Wherever a method is named below, the value is a machine-learned estimate of what it would give, not a calculation or measurement. Some random noise has been added.

Our ML-estimated HSE06 estimate of the pair binding strength (energy by which the neutral pair lies below its separate neutral constituents) for the nearest-neighbour configuration of interstitial Cl and the Fe_Be substitutional defect in BeO (P63mc) is 6.2 eV.
For the Ru_i defect at the Al/Si(001) interface (remark: an idealized interface), the ML-estimated r2SCAN segregation energy per atom (most stable interface position minus a position inside the semiconductor) is -2.53 eV.
Note that the ML-estimated r2SCAN+rVV10 relaxed work of adhesion for Mg(0001) in contact with rock salt-type TiN(001) across an interface containing C at 5.1 atoms per nm² (remark: this method has passed no lab check, and failed one on pairs that react) is 0.9 J/m².
Based on ML-estimated HSE06, the complex binding energy (sum of the two neutral formation energies minus that of the neutral pair) for a single Re atom replacing La in the first coordination shell of an extra W atom between lattice sites in hexagonal La2O3 is estimated at about 4.58 eV.
[ML-estimated r2SCAN] The segregation energy (energy change on moving the dopant from inside the semiconductor to its most stable interface site) for Mo2C (ζ-Fe2N type) on Si(110) with the As_Si substitutional defect at the interface (remark: an idealized interface) is -1.1 eV.
For the binding energy (energy released when two neutral defects form a neutral pair) for a defect pair in bixbyite Y2O3 with an extra Li atom between lattice sites next to the Ta_i defect, the ML-estimated HSE06 value is about -0.1 eV.
ML-estimated HSE06 pair dissociation energy (energy needed to split the neutral pair into isolated neutral defects) for interstitial Zr directly beside one F atom in an interstitial position in SiGe (F-43m): about 1.61 eV.
Within the ML-estimated HSE06 approximation, the binding energy (separated minus paired, all defects neutral) for the 1NN complex of Sn substituting for Ge with Ta on the Ge sublattice in SiGe (F-43m) takes the value 0.3 eV.
With exchange and correlation described by ML-estimated r2SCAN, the minimum segregation energy (interface minus semiconductor interior, at the most favourable site) for the GdSi/SiGe(110) heterointerface hosting the S interstitial (remark: an idealized interface) is -6.7 eV.
Estimated bulk-to-interface transfer energy (dopant energy at the best interface site minus that in the semiconductor) for substitutional In located at the Si(001)/VGe2 boundary (remark: an idealized interface) (ML-estimated r2SCAN): -1.8 eV.
With exchange and correlation described by ML-estimated HSE06, the pair stabilization energy (energy saved by combining two neutral defects into a neutral complex) for the 1NN complex of the N interstitial with interstitial Sc in Si is 2.73 eV.
Modelling Br substituting for Ge in the first coordination shell of one As atom in place of a host Ge atom in Ge with ML-estimated HSE06, one finds that the neutral complex binding energy is about 1.7 eV.
